Formula; Symmetry; Method; Formation energy [eV/atom]
Ba₂SrZnAs₂O; P1; ML-DFT (r2SCAN); -1.7
Ca2Ce6Al3In4Ru6W2; Pmm2; ML-DFT (r2SCAN); -0.4
ZrWO₅; Pnma; ML-r²SCANh; -2.9
YIn₁₄Al; R3̄m; ML-DFT (r2SCAN); -0.1
Y₂Rh₃AuCu₂; P4̄m2; ML-r²SCAN+rVV10; -0.5
Na2CaTaAs3; P1; ML-DFT (r2SCAN); -0.7
Y₂Cu₃AuGe₄; P4̄m2; ML-DFT (r2SCAN); -0.5
ThY₄; I4/m; ML-DFT (r2SCAN); 0.1
HfTiIr₇Pd₈; P6₃/mmc; ML-DFT (r2SCAN); -0.3
La₁₂MgNi₅; Immm; ML-DFT (r2SCAN); -0.2
CuAlCr₄Se₈; F4̄3m; ML-DFT (r2SCAN); -0.8
LaRhP; I4₁md; ML-DFT (r2SCAN); -1.4
MnAl4Ba; Cmmm; ML-DFT (r2SCAN); -0.2
RbKAuBi; P21/m; ML-r²SCAN+rVV10; -0.5
Mg₁₄AgAl; P4/mmm; ML-DFT (r2SCAN); 0.0
Sc₂Nb₁₂Si₇; P3̄m1; ML-DFT (r2SCAN); -0.6
TiCoGaPt; Pmmm; ML-DFT (r2SCAN); -0.6
CsTlCrGeCl₆; I4/m; ML-r²SCAN+rVV10; -1.4
Ag4Cu5O10; P-1; ML-DFT (r2SCAN); -0.4
Th4V15Ir5Ru16; C2/m; ML-DFT (r2SCAN); -0.4
Na₃AlF₆; P3̄c1; ML-r²SCAN0; -3.5
Gd2Zn10RuPt4; P4/mmm; ML-DFT (r2SCAN); -0.6
Ta₂MnCoIr₂F₂; P4̄m2; ML-DFT (r2SCAN); -1.1
Na₂Li₂SnGeC₂; R3̄m; ML-DFT (r2SCAN); -0.1
B7SbO12; P21/c; ML-DFT (r2SCAN); -2.4
Mg9Sc3In3AgPd20; P63/mcm; ML-DFT (r2SCAN); -0.7
Ag₄AuGa₃; I4/mmm; ML-DFT (r2SCAN); 0.0
KAuNpTe₃; Pm; ML-r²SCAN+rVV10; -1.0
SiGeAu4O8; Pbcm; ML-DFT (r2SCAN); -1.0
K₉GaTi₃O₁₂; Cmmm; ML-DFT (r2SCAN); -2.4
Sr4GeTi2O10; Cmce; ML-hybrid DFT (HSE06); -3.0
C16H24N6O8; P-1; ML-PBE0; -0.4